Output of a DFT surrogate (not first-principles results).

Calculations on trigonal La3Al10Ni6Ru2Pt6 (P3m1, No. 156) with ML-r2SCAN meta-GGA yield a sunlight absorbed by an opaque piece of 41 %.
Calculations on tetragonal Rh5TlGe (P4/mmm, No. 123) with ML-r2SCAN meta-GGA yield a sunlight absorbed by an opaque piece of 32 %.
With ML-r2SCAN meta-GGA, we obtain for tetragonal Ca3CeNi3Bi6Pd3 (I-4m2, No. 119) a sunlight absorbed by an opaque piece of 45 %.
With ML-r2SCAN meta-GGA, we obtain for tetragonal Y2Pd4SbIn3 (P-4m2, No. 115) a sunlight absorbed by an opaque piece of 39 %.
Calculations on trigonal Ta3Cr8As (P3m1, No. 156) with ML-r2SCAN meta-GGA yield a sunlight absorbed by an opaque piece of 38 %.
With ML-r2SCAN meta-GGA, we obtain for monoclinic Y4Ge3Pt (Pm, No. 6) a sunlight absorbed by an opaque piece of 51 %.
With ML-r2SCAN meta-GGA, we obtain for Ni3Cu (Pmm2) a sunlight absorbed by an opaque piece of 28 %.
Calculations on tetragonal ZrPd7As2 (I4/mmm, No. 139) with ML-r2SCAN meta-GGA yield a sunlight absorbed by an opaque piece of 44 %.
Calculations on tetragonal CaZn2GaSi (I-4m2, No. 119) with ML-r2SCAN meta-GGA yield a sunlight absorbed by an opaque piece of 40 %.
Calculations on rhombohedral SrNiSi2 (R-3m, No. 166) with ML-r2SCAN meta-GGA yield a sunlight absorbed by an opaque piece of 54 %.
With ML-r2SCAN meta-GGA, we obtain for orthorhombic YTiPt2 (Amm2, No. 38) a sunlight absorbed by an opaque piece of 43 %.
Calculations on tetragonal Ca2NiSb3Ge4 (P-4m2, No. 115) with ML-r2SCAN meta-GGA yield a sunlight absorbed by an opaque piece of 39 %.
With ML-r2SCAN meta-GGA, we obtain for tetragonal Co2RhAl3 (P4/mmm, No. 123) a sunlight absorbed by an opaque piece of 47 %.
Calculations on triclinic CaFe2Ti2B (P1, No. 1) with ML-r2SCAN meta-GGA yield a sunlight absorbed by an opaque piece of 46 %.
With ML-r2SCAN meta-GGA, we obtain for Sc2NiAuAl4 (Amm2) a sunlight absorbed by an opaque piece of 44 %.
With ML-r2SCAN meta-GGA, we obtain for monoclinic AuInGa3 (P21/m, No. 11) a sunlight absorbed by an opaque piece of 18 %.
Calculations on Nb4Co4Ge3SbRu4 (R-3m) with ML-r2SCAN meta-GGA yield a sunlight absorbed by an opaque piece of 47 %.
With ML-r2SCAN meta-GGA, we obtain for monoclinic MgAlZn2Ru (C2/c, No. 15) a sunlight absorbed by an opaque piece of 49 %.
With ML-r2SCAN meta-GGA, we obtain for orthorhombic Pd6Mn5Sc (Immm, No. 71) a sunlight absorbed by an opaque piece of 43 %.
With ML-r2SCAN meta-GGA, we obtain for Ag3Au3In (R3) a sunlight absorbed by an opaque piece of 18 %.
Calculations on orthorhombic Ca3Pd2As3 (Cmcm, No. 63) with ML-r2SCAN meta-GGA yield a sunlight absorbed by an opaque piece of 60 %.
Calculations on Ac2SbPtP2O2 (P-4m2) with ML-r2SCAN meta-GGA yield a sunlight absorbed by an opaque piece of 64 %.
With ML-r2SCAN meta-GGA, we obtain for orthorhombic ScTa2VZn3Ni3Sb2 (Pmm2, No. 25) a sunlight absorbed by an opaque piece of 48 %.
With ML-r2SCAN meta-GGA, we obtain for Ca2Ag3Ru4 (Fmmm) a sunlight absorbed by an opaque piece of 38 %.